# Values estimated by a neural network for possibly hypothetical materials

Task: estimate the ML-r2SCAN+U result for Cr3As7O13I in F-43c (remark: without LO-TO splitting).
Answer: highest optical phonon frequency at Γ 858 1/cm

Q: What does ML-DFT-r2SCAN give for Na4Y3MoO8 in #15 (remark: without LO-TO splitting)?
A: The highest optical phonon frequency at Γ is 562 1/cm.

Q: What does ML-DFT-r2SCAN give for Sr2CuSbS5 in #36 (remark: without LO-TO splitting)?
A: The highest optical phonon frequency at Γ is 337 1/cm.

Task: estimate the ML-r2SCAN+rVV10 result for Dy7As3Se6 in #162 (remark: without LO-TO splitting).
Answer: highest optical phonon frequency at Γ 222 1/cm

Task: estimate the ML-DFT-r2SCAN result for Be2CdS3 in #43 (remark: without LO-TO splitting).
Answer: highest optical phonon frequency at Γ 592 1/cm

Q: What does ML-DFT-r2SCAN give for ErGeTe in Pnma (remark: without LO-TO splitting)?
A: The highest optical phonon frequency at Γ is 195 1/cm.

Task: estimate the ML-r2SCANh result for VTiO4 in P2/c (remark: without LO-TO splitting).
Answer: highest optical phonon frequency at Γ 821 1/cm

Q: What does ML-DFT-r2SCAN give for SrY6HfN8 in Fm-3m (remark: without LO-TO splitting)?
A: The highest optical phonon frequency at Γ is 571 1/cm.